Predictions of a model fitted to DFT (not simulated directly)

We ran ML-r²SCAN on amorphous Mo86Y14 oxide (remark: a learned potential made the glass) and found that its static relative permittivity is 12.5.

We ran ML-r²SCAN on amorphous Bi₂O₃-doped Ta₂O₅ (9 mol% Bi₂O₃) (remark: a learned potential made the glass) and found that its static relative permittivity is 20.3.

When amorphous Al64Si20S16 is calculated with ML-r²SCAN (remark: a learned potential made the glass), the static relative permittivity is 14.2.

When amorphous La₂O₃-HfO₂-BaO (30.7 mol% La₂O₃ and 26.1 mol% BaO, balance HfO₂) is calculated with ML-r²SCAN (remark: a learned potential made the glass), the static relative permittivity is 20.6.

When amorphous C94Zr6 oxide is calculated with ML-r²SCAN (remark: a learned potential made the glass), the static relative permittivity is 5.40.

We ran ML-r²SCAN on amorphous Si₀.₅₁Al₀.₃Ca₀.₁₁Zr₀.₀₈OxNy (N/(N+O) = 0.42) (remark: a learned potential made the glass) and found that its static relative permittivity is 9.5.

When amorphous Se48Al24Ga15Si13 oxide is calculated with ML-r²SCAN (remark: a learned potential made the glass), the static relative permittivity is 6.92.

We ran ML-r²SCAN on amorphous SnO₂-PbO-Nb₂O₅ (33.2 mol% PbO and 7 mol% Nb₂O₅, balance SnO₂) (remark: a learned potential made the glass) and found that its static relative permittivity is 18.1.